# Predictions of a model fitted to DFT for materials that may not exist (not simulated directly)

| crystal | space group | functional | heat of formation [eV atom⁻¹] |
|---|---|---|---|
| orthorhombic KHTe | Pnna, #52 | ML-hybrid DFT (HSE06) | -0.62 |
| tetragonal Cu3ReO4 | P-42_1m, #113 | ML-DFT (r2SCAN) | -0.93 |